half-Heusler TaRuSb
functional: ML-r2SCAN, quasi-harmonic to first order
r2SCAN-calculated average linear thermal expansivity at T = 300 K: 5.7 ppm/°C

Rb2MgP2S6 (#58)
functional: ML-r2SCAN, quasi-harmonic to first order
r2SCAN-calculated average linear thermal expansivity at T = 300 K: 24.9 ppm/°C

bismuth indium telluride BiIn3Te6 (#62)
functional: ML-r2SCAN+rVV10, quasi-harmonic to first order
r2SCAN-calculated average linear thermal expansivity at T = 300 K: 13.6 ppm/°C

Sr2PoO (P4/nmm)
functional: ML-r2SCAN+U
average linear thermal expansion coefficient at 300 K: 14.7 ppm/°C

TaBS (#166)
functional: ML-r2SCAN+rVV10, quasi-harmonic to first order
r2SCAN-calculated average linear thermal expansivity at T = 300 K: 6.6 ppm/°C

strontium zinc nitride SrZn2N2 (#10)
functional: ML-r2SCAN, quasi-harmonic to first order
r2SCAN-calculated average linear thermal expansivity at T = 300 K: 11.7 ppm/°C

HfMg6GaPdRh6 (#64)
functional: ML-r2SCAN, quasi-harmonic to first order
r2SCAN-calculated average linear thermal expansivity at T = 300 K: 11.0 ppm/°C

HfSc7N8 (Fm-3m)
functional: ML-r²SCAN
average linear thermal expansion coefficient at 300 K: 7.1 ppm/°C

BaGd2O4 (Pnma)
functional: ML-r2SCAN, quasi-harmonic to first order
r2SCAN-calculated average linear thermal expansivity at T = 300 K: 10.3 ppm/°C

FrAsSe3 (C2/m)
functional: ML-r2SCAN+rVV10, quasi-harmonic to first order
r2SCAN-calculated average linear thermal expansivity at T = 300 K: 30.1 ppm/°C

intermetallic VMoNi14 (#123)
functional: ML-r2SCAN, quasi-harmonic to first order
r2SCAN-calculated average linear thermal expansivity at T = 300 K: 10.5 ppm/°C

Y4CoGa3 (Pmm2)
functional: ML-r2SCAN, quasi-harmonic to first order
r2SCAN-calculated average linear thermal expansivity at T = 300 K: 12.0 ppm/°C

magnesium iridium boride MgIr4B3 (#47)
functional: ML-r2SCAN, quasi-harmonic to first order
r2SCAN-calculated average linear thermal expansivity at T = 300 K: 7.2 ppm/°C

Gd2MnSi4O13 (#1)
functional: ML-r2SCAN, quasi-harmonic to first order
r2SCAN-calculated average linear thermal expansivity at T = 300 K: 3.9 ppm/°C

bismuth oxyselenide (Bi2O2Se) (#139)
functional: ML-r2SCAN, quasi-harmonic to first order
r2SCAN-calculated average linear thermal expansivity at T = 300 K: 16.4 ppm/°C

Na2ZnGeS4 (#82)
functional: ML-r²SCAN
average linear thermal expansion coefficient at 300 K: 14.2 ppm/°C

ZrTi2CoGe3C3 (#166)
functional: ML-r2SCAN, quasi-harmonic to first order
r2SCAN-calculated average linear thermal expansivity at T = 300 K: 8.9 ppm/°C

PdGeAs2 (Cc)
functional: ML-r2SCAN, quasi-harmonic to first order
r2SCAN-calculated average linear thermal expansivity at T = 300 K: 8.1 ppm/°C

BaMg3Bi2P6O22 (C2/c)
functional: ML-r²SCAN
average linear thermal expansion coefficient at 300 K: 8.8 ppm/°C

Gd4Sb3 (I-43d)
functional: ML-r2SCAN, quasi-harmonic to first order
r2SCAN-calculated average linear thermal expansivity at T = 300 K: 12.6 ppm/°C

Li3Pd2Tl4 (P-3m1)
functional: ML-r2SCAN, quasi-harmonic to first order
r2SCAN-calculated average linear thermal expansivity at T = 300 K: 31.5 ppm/°C

calcium gallium silicide CaGa2Si2 (#164)
functional: ML-r2SCAN+rVV10, quasi-harmonic to first order
r2SCAN-calculated average linear thermal expansivity at T = 300 K: 11.8 ppm/°C

sodium aluminum cobalt antimonide Na3AlCo4Sb5 (#164)
functional: ML-r2SCAN+rVV10
average linear thermal expansion coefficient at 300 K: 18.2 ppm/°C

calcium molybdenum oxide Ca3MoO6 (#148)
functional: ML-r2SCAN, quasi-harmonic to first order
r2SCAN-calculated average linear thermal expansivity at T = 300 K: 8.4 ppm/°C

yttrium orthoborate (YBO3) (#167)
functional: ML-r2SCAN, quasi-harmonic to first order
r2SCAN-calculated average linear thermal expansivity at T = 300 K: 2.6 ppm/°C

intermetallic MgAgAu2 (#59)
functional: ML-r²SCAN
average linear thermal expansion coefficient at 300 K: 18.9 ppm/°C

Ga4Ni8PdPt (Pm)
functional: ML-r2SCAN, quasi-harmonic to first order
r2SCAN-calculated average linear thermal expansivity at T = 300 K: 12.6 ppm/°C

BaSrZr4N6 (P-3m1)
functional: ML-r²SCAN
average linear thermal expansion coefficient at 300 K: 9.1 ppm/°C

Sc3ReSi3Ni6Pt3 (#139)
functional: ML-r2SCAN, quasi-harmonic to first order
r2SCAN-calculated average linear thermal expansivity at T = 300 K: 9.5 ppm/°C

SrLi4CaBr4Cl4 (#2)
functional: ML-r2SCAN+rVV10, quasi-harmonic to first order
r2SCAN-calculated average linear thermal expansivity at T = 300 K: 29.9 ppm/°C

intermetallic Cu16Pd15Rh3 (#123)
functional: ML-r2SCAN, quasi-harmonic to first order
r2SCAN-calculated average linear thermal expansivity at T = 300 K: 12.7 ppm/°C

Ba3CaRu2O9 (P-3m1)
functional: ML-r2SCAN, quasi-harmonic to first order
r2SCAN-calculated average linear thermal expansivity at T = 300 K: 9.4 ppm/°C